{"compound": "non-crystalline Fe90P8Co2", "method": "ML-r²SCAN", "remark": "a learned potential made the glass", "formation energy E_f [eV atom⁻¹]": 0.02}
{"compound": "NiO", "space_group": "P63mc", "system": "Ni vacancy", "method": "ML-HSE06", "remark": "further charges may be stable", "(+1/0) CTL above the VBM [eV]": 0.16}
{"compound": "KNb8O10F8", "space_group": "Pbcm", "method": "ML-r²SCAN", "remark": "without LO-TO splitting", "ω_max(Γ) [1/cm]": 794}
{"compound": "Ho3SnZn6", "space_group": "R3, #146", "method": "ML-r²SCAN", "remark": "4f levels left out", "predicted bandgap energy [eV]": 0.00}
{"compound": "Ba5NiO13P3", "space_group": "P6_3/m, #176", "method": "ML-HSE06", "heat of formation [eV atom⁻¹]": -2.83}
{"compound": "orthorhombic BaAu2P4(001) on top of orthorhombic AlInN2(100) [wurtzite (11-20)], coincidence cell 2", "method": "ML-r2SCAN+rVV10 with HSE06 band edges", "VBO (BaAu2P4 relative to AlInN2) [eV]": 1.51}
{"compound": "ordered Mg0.25Cd0.75Te", "space_group": "P-43m, #215", "method": "ML-r2SCAN+rVV10", "valence-band hole effective mass [m₀]": 0.71}
{"compound": "CaO6Sr2Ta", "space_group": "P2_1/c, #14", "method": "ML-r²SCAN", "predicted bandgap energy [eV]": 0.00}